| Crystal | Method | Remark | Electron Schottky barrier [eV] |
|---|---|---|---|
| P63/mmc NiSb(10-11) on Pa-3 FeS2(100) | ML-r2SCAN+rVV10 with HSE06 band edges | this method failed a lab check | 0.50 |
| ScPt3 (100)/CaCO3 (10-11) interface | ML-r2SCAN+rVV10 with HSE06 band edges | this method failed a lab check | 3.37 |
| Ta3Al2C (100)/CaTe (100) interface | ML-r2SCAN+rVV10 with HSE06 band edges | this method failed a lab check | 0.59 |
| Nb3Pt (100)/P2O5 (100) interface | ML-r2SCAN+rVV10 with HSE06 band edges | this method failed a lab check | 0.72 |